Surrogate-model predictions

Compound	Functional	Remark	Result
Fd-3m ScNi2(100) on I4/mmm Na4OI2(001)	surrogate r2SCAN+rVV10	this method failed a lab check: work of separation	work per unit area to separate the interface into two free surfaces 0.63 J/m²
Im-3m Cs(110) on R-3m B6P(10-11)	surrogate r2SCAN+rVV10	this method failed a lab check: work of separation	work per unit area to separate the interface into two free surfaces 1.15 J/m²
Pd-terminated PdCoO₂(0001) with a Na(110) overlayer	surrogate r2SCAN+rVV10	this method has passed no lab check, and failed one on pairs that react	reversible work per unit area to separate the interface into two free surfaces 1.87 J/m²
hexagonal MoSe₂(0001)/rhombohedral AgScO₂(0001) stack	surrogate r2SCAN+rVV10	-	work per unit area to separate the interface into two free surfaces 0.96 J/m²
hexagonal NiAs(101̄0)/cubic ZnSe(110) stack	surrogate r2SCAN+rVV10	this method failed a lab check: work of separation	work per unit area to separate the interface into two free surfaces 0.39 J/m²
cubic YMg(110)/cubic HfRu(100) stack	surrogate r2SCAN+rVV10	-	work per unit area to separate the interface into two free surfaces 4.52 J/m²
P212121 Ag2SiO3(011) on Pnnm InS(010)	surrogate r2SCAN+rVV10	-	work per unit area to separate the interface into two free surfaces 1.27 J/m²
fcc Rh(110)/tetragonal BaNb₄O₆(001) stack	surrogate r2SCAN+rVV10	-	work per unit area to separate the interface into two free surfaces 2.14 J/m²
Pnma Ru2Si(010) on Fd-3m YPt2(100)	surrogate r2SCAN+rVV10	-	work per unit area to separate the interface into two free surfaces 3.43 J/m²
P-6m2 MoC(10-10) on P63/mmc LiNbO2(0001)	surrogate r2SCAN+rVV10	this method failed a lab check: work of separation	work per unit area to separate the interface into two free surfaces 1.32 J/m²
P42/mnm IrO2(110) on Im-3m V(100)	surrogate r2SCAN+rVV10	-	work per unit area to separate the interface into two free surfaces 5.35 J/m²
ε-GaSe(0001)/orthorhombic SrZnO₂(100) stack	surrogate r2SCAN+rVV10	-	work per unit area to separate the interface into two free surfaces 0.27 J/m²
fcc Au(100)/rhombohedral RbHoSe₂(101̄4) stack	surrogate r2SCAN+rVV10	this method failed a lab check: work of separation	work per unit area to separate the interface into two free surfaces 0.95 J/m²
tetragonal PdHg(101)/tetragonal KAlF₄(001) stack	surrogate r2SCAN+rVV10	this method failed a lab check: work of separation	work per unit area to separate the interface into two free surfaces 0.23 J/m²
cubic BeSe(100)/tetragonal CaHCl(001) stack	surrogate r2SCAN+rVV10	-	work per unit area to separate the interface into two free surfaces 0.46 J/m²
orthorhombic Bi₂S₃(100)/cubic ScF₃(110) stack	surrogate r2SCAN+rVV10	-	work per unit area to separate the interface into two free surfaces 0.52 J/m²
orthorhombic Ru₄Si₃(001)/hexagonal CdS(101̄0) stack	surrogate r2SCAN+rVV10	this method failed a lab check: work of separation	work per unit area to separate the interface into two free surfaces 1.27 J/m²
Cmcm ZrSi(010) on Fm-3m ThN(100)	surrogate r2SCAN+rVV10	-	work per unit area to separate the interface into two free surfaces 2.11 J/m²
P6/mmm La10Si8O3(10-10) on P42/mnm MgF2(101)	surrogate r2SCAN+rVV10	this method failed a lab check: work of separation	work per unit area to separate the interface into two free surfaces 0.93 J/m²
cubic Rb₂PtCl₆(110)/cubic ZnSe(110) stack	surrogate r2SCAN+rVV10	-	work per unit area to separate the interface into two free surfaces 0.19 J/m²
tetragonal Mo₂B(211)/cubic RbAu(100) stack	surrogate r2SCAN+rVV10	this method failed a lab check: work of separation	work per unit area to separate the interface into two free surfaces 1.43 J/m²
tetragonal TiAlN₂(001) [rock salt (100)]/orthorhombic OsP₂(010) stack	surrogate r2SCAN+rVV10	this method failed a lab check: work of separation	work per unit area to separate the interface into two free surfaces 2.44 J/m²
Pnma TiB(001) on Fm-3m SrS(100)	surrogate r2SCAN+rVV10	this method failed a lab check: work of separation	work per unit area to separate the interface into two free surfaces 1.26 J/m²
hexagonal NbAu₂(101̄0)/bcc Cs(100) stack	surrogate r2SCAN+rVV10	-	work per unit area to separate the interface into two free surfaces 1.41 J/m²